Properties predicted by machine learning for real and hypothetical materials.

Within ML-HSE06 + spin-orbit coupling, the InₓGa₁₋ₓAs (x = 0.75)–Al₀.₄₃₇₅Ga₀.₅₆₂₅As₀.₃₁₂₅Sb₀.₆₈₇₅ heterointerface grown on InP(001) (remark: this method failed a lab check) is found to have a conduction band offset Ec(Al₀.₄₃₇₅Ga₀.₅₆₂₅As₀.₃₁₂₅Sb₀.₆₈₇₅) − Ec(In₀.₇₅Ga₀.₂₅As) of 1.12 eV.
the AlAs₀.₃₇₅P₀.₃₇₅Sb₀.₂₅–MgSe heterointerface grown on GaSb(001) was studied in ML-HSE06 + spin-orbit coupling (remark: this method failed a lab check), where its conduction band offset Ec(MgSe) − Ec(AlAs₀.₃₇₅P₀.₃₇₅Sb₀.₂₅) equals 0.46 eV.
Within ML-HSE06 + spin-orbit coupling, the AlAs–In₀.₁₂₅Ga₀.₈₇₅P₀.₈₁₂₅Sb₀.₁₈₇₅ heterointerface grown on GaAs(001) (remark: this method failed a lab check) is found to have a conduction band offset Ec(In₀.₁₂₅Ga₀.₈₇₅P₀.₈₁₂₅Sb₀.₁₈₇₅) − Ec(AlAs) of 0.20 eV.
In0.9375Ga0.0625As0.25P0.75/GaAs0.4375Sb0.5625 on InP(001) was studied in ML-HSE06 + spin-orbit coupling (remark: this method failed a lab check), where its conduction band offset Ec(GaAs₀.₄₃₇₅Sb₀.₅₆₂₅) − Ec(In₀.₉₃₇₅Ga₀.₀₆₂₅As₀.₂₅P₀.₇₅) equals 0.31 eV.
Within ML-HSE06 + spin-orbit coupling, the Al₀.₁₂₅Ga₀.₈₇₅P₀.₃₇₅Sb₀.₆₂₅–InₓAl₁₋ₓAs (x = 0.5625) heterointerface grown on GaSb(001) (remark: this method failed a lab check) is found to have a conduction band offset Ec(In₀.₅₆₂₅Al₀.₄₃₇₅As) − Ec(Al₀.₁₂₅Ga₀.₈₇₅P₀.₃₇₅Sb₀.₆₂₅) of -0.21 eV.
Within ML-HSE06 + spin-orbit coupling, the GaAs₁₋ₓSbₓ (x = 0.3125)–In₀.₃₇₅Al₀.₆₂₅As₀.₇₅P₀.₂₅ heterointerface grown on In₀.₇₅Al₀.₂₅As(001) (remark: this method failed a lab check) is found to have a conduction band offset Ec(In₀.₃₇₅Al₀.₆₂₅As₀.₇₅P₀.₂₅) − Ec(GaAs₀.₆₈₇₅Sb₀.₃₁₂₅) of 0.52 eV.
Within ML-HSE06 + spin-orbit coupling, Al0.75Ga0.25As0.9375P0.0625/In0.5Ga0.5P0.75Sb0.25 on GaAs0.5625Sb0.4375(110) (remark: this method failed a lab check) is found to have a conduction band offset Ec(In₀.₅Ga₀.₅P₀.₇₅Sb₀.₂₅) − Ec(Al₀.₇₅Ga₀.₂₅As₀.₉₃₇₅P₀.₀₆₂₅) of -0.30 eV.
In0.5Ga0.5As0.1875P0.375Sb0.4375/GaAs0.0625Sb0.9375 on GaSb(001) was studied in ML-HSE06 + spin-orbit coupling (remark: this method failed a lab check), where its conduction band offset Ec(GaAs₀.₀₆₂₅Sb₀.₉₃₇₅) − Ec(In₀.₅Ga₀.₅As₀.₁₈₇₅P₀.₃₇₅Sb₀.₄₃₇₅) equals 0.31 eV.
Cd0.4375Mg0.5625Se/In0.3125Al0.6875P0.5625Sb0.4375 on In0.9375Ga0.0625P(001) was studied in ML-HSE06 + spin-orbit coupling (remark: this method failed a lab check), where its conduction band offset Ec(In₀.₃₁₂₅Al₀.₆₈₇₅P₀.₅₆₂₅Sb₀.₄₃₇₅) − Ec(Cd₀.₄₃₇₅Mg₀.₅₆₂₅Se) equals 0.44 eV.
Within ML-HSE06 + spin-orbit coupling, the Si₁₋ₓSnₓ (x = 0.125)–ZnₓMg₁₋ₓSe (x = 0.875) heterointerface grown on GaAs(001) (remark: this method failed a lab check) is found to have a conduction band offset Ec(Zn₀.₈₇₅Mg₀.₁₂₅Se) − Ec(Si₀.₈₇₅Sn₀.₁₂₅) of 0.32 eV.
Within ML-HSE06 + spin-orbit coupling, the In₀.₅₆₂₅Al₀.₁₂₅Ga₀.₃₁₂₅As–InAs₁₋ₓPₓ (x = 0.3125) heterointerface grown on Ge(110) (remark: this method failed a lab check) is found to have a conduction band offset Ec(InAs₀.₆₈₇₅P₀.₃₁₂₅) − Ec(In₀.₅₆₂₅Al₀.₁₂₅Ga₀.₃₁₂₅As) of -0.20 eV.
the GaAs₁₋ₓSbₓ (x = 0.125)–Si₁₋ₓGeₓ (x = 0.53125) heterointerface grown on Al₀.₉₃₇₅Ga₀.₀₆₂₅As(001) was studied in ML-HSE06 + spin-orbit coupling (remark: this method failed a lab check), where its conduction band offset Ec(Si₀.₄₆₈₇₅Ge₀.₅₃₁₂₅) − Ec(GaAs₀.₈₇₅Sb₀.₁₂₅) equals -0.13 eV.
Within ML-HSE06 + spin-orbit coupling, In0.375Al0.0625Ga0.5625P/Ge on AlAs0.75P0.25(001) (remark: this method failed a lab check) is found to have a conduction band offset Ec(Ge) − Ec(In₀.₃₇₅Al₀.₀₆₂₅Ga₀.₅₆₂₅P) of -0.23 eV.
the InₓGa₁₋ₓAs (x = 0.6875)–GaAs₁₋ₓSbₓ (x = 0.0625) heterointerface grown on InP(001) was studied in ML-HSE06 + spin-orbit coupling (remark: this method failed a lab check), where its conduction band offset Ec(GaAs₀.₉₃₇₅Sb₀.₀₆₂₅) − Ec(In₀.₆₈₇₅Ga₀.₃₁₂₅As) equals 0.27 eV.
the InₓGa₁₋ₓAs (x = 0.6875)–InₓGa₁₋ₓAs (x = 0.5625) heterointerface grown on Hg₀.₁₈₇₅Cd₀.₈₁₂₅S(110) was studied in ML-HSE06 + spin-orbit coupling (remark: this method failed a lab check), where its conduction band offset Ec(In₀.₅₆₂₅Ga₀.₄₃₇₅As) − Ec(In₀.₆₈₇₅Ga₀.₃₁₂₅As) equals 0.06 eV.
Within ML-HSE06 + spin-orbit coupling, the InₓGa₁₋ₓN (x = 0.0625)–GaN heterointerface grown on GaN(0001) (remark: this method failed a lab check) is found to have a conduction band offset Ec(GaN) − Ec(In₀.₀₆₂₅Ga₀.₉₃₇₅N) of 0.17 eV.
the AlAs₁₋ₓSbₓ (x = 0.875)–InₓGa₁₋ₓAs (x = 0.5) heterointerface grown on GaSb(001) was studied in ML-HSE06 + spin-orbit coupling (remark: this method failed a lab check), where its conduction band offset Ec(In₀.₅Ga₀.₅As) − Ec(AlAs₀.₁₂₅Sb₀.₈₇₅) equals -1.26 eV.
Within ML-HSE06 + spin-orbit coupling, the AlAs₁₋ₓSbₓ (x = 0.5)–Al₀.₅Ga₀.₅As₀.₂₅Sb₀.₇₅ heterointerface grown on InP(001) (remark: this method failed a lab check) is found to have a conduction band offset Ec(Al₀.₅Ga₀.₅As₀.₂₅Sb₀.₇₅) − Ec(AlAs₀.₅Sb₀.₅) of 0.16 eV.
Within ML-HSE06 + spin-orbit coupling, the HgₓMg₁₋ₓTe (x = 0.625)–CdTe heterointerface grown on Hg₀.₆₂₅Mg₀.₃₇₅Te(001) (remark: this method failed a lab check) is found to have a conduction band offset Ec(CdTe) − Ec(Hg₀.₆₂₅Mg₀.₃₇₅Te) of 0.43 eV.
Within ML-HSE06 + spin-orbit coupling, the GaAs₁₋ₓPₓ (x = 0.6875)–GaAs₁₋ₓSbₓ (x = 0.5) heterointerface grown on GaAs(001) (remark: this method failed a lab check) is found to have a conduction band offset Ec(GaAs₀.₅Sb₀.₅) − Ec(GaAs₀.₃₁₂₅P₀.₆₈₇₅) of 0.01 eV.
the AlₓGa₁₋ₓAs (x = 0.3125)–AlₓGa₁₋ₓP (x = 0.125) heterointerface grown on GaP(001) was studied in ML-HSE06 + spin-orbit coupling (remark: this method failed a lab check), where its conduction band offset Ec(Al₀.₁₂₅Ga₀.₈₇₅P) − Ec(Al₀.₃₁₂₅Ga₀.₆₈₇₅As) equals 0.04 eV.
In0.1875Ga0.8125Sb/In0.5625Ga0.4375As on Al0.125Ga0.875Sb(110) was studied in ML-HSE06 + spin-orbit coupling (remark: this method failed a lab check), where its conduction band offset Ec(In₀.₅₆₂₅Ga₀.₄₃₇₅As) − Ec(In₀.₁₈₇₅Ga₀.₈₁₂₅Sb) equals -0.96 eV.
Within ML-HSE06 + spin-orbit coupling, the In₀.₄₃₇₅Al₀.₃₇₅Ga₀.₁₈₇₅As₀.₈₇₅Sb₀.₁₂₅–AlAs₁₋ₓSbₓ (x = 0.625) heterointerface grown on InP(001) (remark: this method failed a lab check) is found to have a conduction band offset Ec(AlAs₀.₃₇₅Sb₀.₆₂₅) − Ec(In₀.₄₃₇₅Al₀.₃₇₅Ga₀.₁₈₇₅As₀.₈₇₅Sb₀.₁₂₅) of 0.52 eV.
GaP/In0.125Al0.875As on GaAs(001) was studied in ML-HSE06 + spin-orbit coupling (remark: this method failed a lab check), where its conduction band offset Ec(In₀.₁₂₅Al₀.₈₇₅As) − Ec(GaP) equals 0.12 eV.
the InₓGa₁₋ₓSb (x = 0.6875)–InₓAl₁₋ₓSb (x = 0.4375) heterointerface grown on InAs(001) was studied in ML-HSE06 + spin-orbit coupling (remark: this method failed a lab check), where its conduction band offset Ec(In₀.₄₃₇₅Al₀.₅₆₂₅Sb) − Ec(In₀.₆₈₇₅Ga₀.₃₁₂₅Sb) equals 0.57 eV.
the Al₀.₆₂₅Ga₀.₃₇₅As₀.₁₂₅P₀.₈₇₅–Ge₁₋ₓSnₓ (x = 0.0625) heterointerface grown on GaAs(001) was studied in ML-HSE06 + spin-orbit coupling (remark: this method failed a lab check), where its conduction band offset Ec(Ge₀.₉₃₇₅Sn₀.₀₆₂₅) − Ec(Al₀.₆₂₅Ga₀.₃₇₅As₀.₁₂₅P₀.₈₇₅) equals 0.14 eV.
GaAs0.9375Sb0.0625/Si0.9375Ge0.0625 on Si(001) was studied in ML-HSE06 + spin-orbit coupling (remark: this method failed a lab check), where its conduction band offset Ec(Si₀.₉₃₇₅Ge₀.₀₆₂₅) − Ec(GaAs₀.₉₃₇₅Sb₀.₀₆₂₅) equals -0.33 eV.
Within ML-HSE06 + spin-orbit coupling, the InₓGa₁₋ₓN (x = 0.375)–InₓAl₁₋ₓN (x = 0.3125) heterointerface grown on ZnO(101̄0) (remark: this method failed a lab check) is found to have a conduction band offset Ec(In₀.₃₁₂₅Al₀.₆₈₇₅N) − Ec(In₀.₃₇₅Ga₀.₆₂₅N) of 0.69 eV.
Within ML-HSE06 + spin-orbit coupling, the In₀.₀₆₂₅Al₀.₁₈₇₅Ga₀.₇₅As–Al₀.₁₈₇₅Ga₀.₈₁₂₅As₀.₈₁₂₅P₀.₁₈₇₅ heterointerface grown on GaAs(001) (remark: this method failed a lab check) is found to have a conduction band offset Ec(Al₀.₁₈₇₅Ga₀.₈₁₂₅As₀.₈₁₂₅P₀.₁₈₇₅) − Ec(In₀.₀₆₂₅Al₀.₁₈₇₅Ga₀.₇₅As) of 0.15 eV.
Within ML-HSE06 + spin-orbit coupling, the Mg₀.₁₂₅Cd₀.₁₈₇₅Zn₀.₆₈₇₅O–In₀.₁₈₇₅Al₀.₁₈₇₅Ga₀.₆₂₅N heterointerface grown on ZnO(101̄0) (remark: this method failed a lab check) is found to have a conduction band offset Ec(In₀.₁₈₇₅Al₀.₁₈₇₅Ga₀.₆₂₅N) − Ec(Mg₀.₁₂₅Cd₀.₁₈₇₅Zn₀.₆₈₇₅O) of 0.29 eV.
In0.6875Ga0.3125As/Al0.8125Ga0.1875As0.625Sb0.375 on GaAs(001) was studied in ML-HSE06 + spin-orbit coupling (remark: this method failed a lab check), where its conduction band offset Ec(Al₀.₈₁₂₅Ga₀.₁₈₇₅As₀.₆₂₅Sb₀.₃₇₅) − Ec(In₀.₆₈₇₅Ga₀.₃₁₂₅As) equals 0.68 eV.
Within ML-HSE06 + spin-orbit coupling, Si0.875Ge0.125/In0.0625Al0.9375As0.875Sb0.125 on Ge(001) (remark: this method failed a lab check) is found to have a conduction band offset Ec(In₀.₀₆₂₅Al₀.₉₃₇₅As₀.₈₇₅Sb₀.₁₂₅) − Ec(Si₀.₈₇₅Ge₀.₁₂₅) of 0.63 eV.